ML-r²SCAN gives orthorhombic FeSmB4 (space group Cmmm) an electron-phonon resistivity at 300 K of 35.1 μΩ-cm.